ML estimates for possibly hypothetical materials (not calculations):

We ran ML-r2SCAN on 70.9Nb₂O₅–15.4TiO₂–13.7HfO₂ glass (mol%) (remark: a learned potential made the glass) and found that its static dielectric constant is 23.8. We ran ML-r2SCAN on Zn₁₄Te₂₂Se₅₉S₅ glass (remark: a learned potential made the glass) and found that its static dielectric constant is 16.9. When Si₀.₄₇Zr₀.₃₇Ca₀.₁₆O₀.₄₈₆N₀.₉₀₃ glass is calculated with ML-r2SCAN (remark: a learned potential made the glass), the static dielectric constant is 16.4. We ran ML-r2SCAN on Sr₀.₅₇Si₀.₄₃O₀.₃₇₈N₀.₇₀₂ glass (remark: a learned potential made the glass) and found that its static dielectric constant is 13.0.